Machine-learning estimates, not calculations

1. Fddd BaAu2P4(001) on P3121 Se(10-10): ML-estimated r2SCAN+rVV10 work of separation 0.38 J/m²
2. CaHCl (001) [P4/nmm]/GaP (110) [F-43m] stack: ML-estimated r2SCAN+rVV10 work of separation 0.27 J/m²